Estimated by a model fitted to DFT

estimated HSE06 predicts that a nearest-neighbor pair of selenium at an oxygen site and gallium at an aluminum site in α-Al2O3 (remark: shallow levels aren't counted) has a +4/+3 level, VBM-referenced of 0.15 eV.

ML-estimated HSE06 gives lutetium substituting for hafnium paired with interstitial carbon in monoclinic HfO2 a pair binding energy at total charge -2 of 0.02 eV.

ML-HSE06 gives Cl substituting for C in the first coordination shell of H at an interstitial site in 3C-SiC [F-43m] a binding energy (positive if they attract) (Cl_C(+3) + H_i(+1) → Cl_C–H_i(+4)) of -0.98 eV.